ML estimates for known or invented materials (not calculations).

Calculations on C4H10N2S (space group P2_1/c) with ML-HSE06 yield an estimated band gap E_g of 4.93 eV.

With ML-HSE06, we obtain for Ba2Sn5BAsF20 (space group P2_1) an estimated band gap E_g of 4.37 eV.

Calculations on UIn16Bi7Te24 (space group P4/mmm) with ML-HSE06 yield an estimated band gap E_g of 0.00 eV.

Calculations on Rb2BaTl6Se5O19 (space group P21) with ML-HSE06 yield an estimated band gap E_g of 4.51 eV.

With ML-HSE06, we obtain for K2La2Al3Ni3Po10 (space group P3c1) an estimated band gap E_g of 0.18 eV.

Calculations on RbBa3Ir6O19 (space group R3m) with ML-HSE06 yield an estimated band gap E_g of 0.03 eV.

Calculations on CaSn2Se4 (space group Pnma) with ML-HSE06 yield an estimated band gap E_g of 1.34 eV.

With ML-HSE06, we obtain for BaCaLaAlSe5 (space group Fmmm) an estimated band gap E_g of 1.90 eV.

With ML-HSE06, we obtain for Cd3Te2S (space group Cmc2_1) an estimated band gap E_g of 1.66 eV.

With ML-HSE06, we obtain for Sn2(OH)2Cl6·5H2O (space group C2/c) an estimated band gap E_g of 4.74 eV.

With ML-HSE06, we obtain for Cu3AlPo4 (space group I-42m) an estimated band gap E_g of 0.00 eV.

With ML-G0W0 with spin-orbit coupling, we obtain for Zn2SeS (space group R3m) an estimated band gap E_g of 2.92 eV.

Calculations on SrCaPt2As2 (space group P4mm) with ML-HSE06 yield an estimated band gap E_g of 0.00 eV.

With ML-HSE06, we obtain for GaScS3 (space group P2_1/m) an estimated band gap E_g of 2.62 eV.

Calculations on Ba2Th3InBiS11 (space group C2/c) with ML-HSE06 yield an estimated band gap E_g of 2.71 eV.

With ML-HSE06, we obtain for Rb5SnTe5S (space group P4/nbm) an estimated band gap E_g of 1.33 eV.

With ML-HSE06, we obtain for La31MoAs16S32 (space group Pm) an estimated band gap E_g of 1.00 eV.

With ML-HSE06, we obtain for CsCaAlF6 (space group P4mm) an estimated band gap E_g of 9.04 eV.

Calculations on Sr3Mg2Cu2P4 (space group P-3m1) with ML-HSE06 yield an estimated band gap E_g of 0.96 eV.

With ML-HSE06, we obtain for Rb2GaF5 (space group Cmcm) an estimated band gap E_g of 7.91 eV.

Calculations on AuSbO4 (space group P1) with ML-HSE06 yield an estimated band gap E_g of 2.68 eV.

Calculations on FeVO2(OH)2 (space group Pmn2_1) with ML-HSE06 yield an estimated band gap E_g of 2.45 eV.

Calculations on MgBiO(BO3) (space group Pnma) with an ML model of an optimally tuned hybrid yield an estimated band gap E_g of 5.33 eV.

With ML-HSE06, we obtain for Ag2TaO4 (space group Pnma) an estimated band gap E_g of 0.03 eV.